Learned estimates of DFT results for materials that may not exist

- KNb0.5Sb0.5O3/SrTiO3 on BaTiO3(001): an ML model of a dielectric-dependent hybrid + SOC (remark: this method failed a lab check) VBO (KNb0.5Sb0.5O3 relative to SrTiO3) -0.63 eV
- W2NiB2 [P1]: ML-r2SCAN, quasi-harmonic to first order mean linear thermal expansion coefficient at room temperature from r2SCAN 5.7 ×10⁻⁶ K⁻¹
- Ta2N(110) surface [P4_2/mnm]: ML-BEEF-vdW, on RPBE's structures O adsorption energy (BEEF-vdW) -2.80 eV
- Fm-3m CaS(100) on R-3m B(01-12): ML-r2SCAN+rVV10 (remark: this method failed a lab check) work of separation (WoS) 1.28 J m-2